Estimated by a model fitted to DFT

| compound | space group | case | functional | remark | transition level below conduction band (-2/-4) [eV] |
|---|---|---|---|---|---|
| monoclinic HfO2 | P21/c | P–H defect pair (P_Hf–H_i) | estimated HSE06 hybrid DFT | shallow levels aren't counted | 0.38 |